Surrogate-model predictions

* AgAlSe2(101)/InGaO3(11-20) interface: ML-estimated r2SCAN+rVV10 separation work 1.5 J/m2
* Ca(111)/VN(100) interface: ML-estimated r2SCAN+rVV10 separation work 1.4 J/m2
* ScNi2(100)/PrPt2(100) interface: ML-estimated r2SCAN+rVV10 separation work 3.6 J/m2
* HfTe2(0001)/BeTe(111)B interface: ML-estimated r2SCAN+rVV10 (remark: this method failed a lab check: work of separation) separation work 0.3 J/m2
* V3Ge(110)/ScAuSn(110) interface: ML-estimated r2SCAN+rVV10 (remark: this method failed a lab check: work of separation) separation work 3.3 J/m2
* Im-3m Nb(110) on Fm-3m KBr(100): ML-estimated r2SCAN+rVV10 (remark: this method failed a lab check: work of separation) separation work 0.4 J/m2
* WC(10-10)/KSmS2(10-14) interface: ML-estimated r2SCAN+rVV10 (remark: this method failed a lab check: work of separation) separation work 0.9 J/m2
* CsPbF3(110)/Sb2Se3(100) interface: ML-estimated r2SCAN+rVV10 separation work 0.2 J/m2
* Ag2SiS3(10-1)/As2SO6(001) interface: ML-estimated r2SCAN+rVV10 separation work 0.2 J/m2
* Al(111)/Mo5Si3(100) interface: ML-estimated r2SCAN+rVV10 separation work 3.8 J/m2
* I4/mcm Mo2B(001) on P63/mmc Dy(10-10): ML-estimated r2SCAN+rVV10 separation work 3.7 J/m2
* film of Mo(110) on NiGe(011): ML-estimated r2SCAN+rVV10 (remark: this method has passed no lab check, and failed one on pairs that react) ideal work of separation (W_sep) 3.4 J/m2
* ZrNi3(10-10)/ZnCN2(100) interface: ML-estimated r2SCAN+rVV10 (remark: this method failed a lab check: work of separation) separation work 1.7 J/m2
* Xe(111)/Cs2ZrCl6(111) interface: ML-estimated r2SCAN+rVV10 separation work 0.1 J/m2
* Fd-3m Si(111) on Fm-3m LaN(100): ML-estimated r2SCAN+rVV10 separation work 1.6 J/m2
* MnPd(101)/NdOCl(001) interface: ML-estimated r2SCAN+rVV10 (remark: this method failed a lab check: work of separation) separation work 0.6 J/m2
* Pnnm CuSe2(010) on Imm2 Cu2SnTe3(010): ML-estimated r2SCAN+rVV10 separation work 0.3 J/m2
* Bi2Ru2O7(100)/TaN(10-11) (P-62m) interface: ML-estimated r2SCAN+rVV10 separation work 2.2 J/m2
* Ag(100)/MoSe2(0001) interface: ML-estimated r2SCAN+rVV10 (remark: this method failed a lab check: work of separation) separation work 0.9 J/m2
* TaN(10-10) (P-6m2)/HfC(100) interface: ML-estimated r2SCAN+rVV10 separation work 1.3 J/m2
* NbP(001)/CaF2(111) interface: ML-estimated r2SCAN+rVV10 (remark: this method failed a lab check: work of separation) separation work 1 J/m2
* P4/nmm PbBrF(001) on P-4m2 HgCdTe2(001) [zincblende (100)]: ML-estimated r2SCAN+rVV10 separation work 0.2 J/m2
* Pn-3m SiC2N4(110) on Fm-3m PbTe(100): ML-estimated r2SCAN+rVV10 separation work 0.2 J/m2
* Pt5Se4(001)/InGaSb2(112) [zincblende (110)] interface: ML-estimated r2SCAN+rVV10 (remark: this method failed a lab check: work of separation) separation work 1 J/m2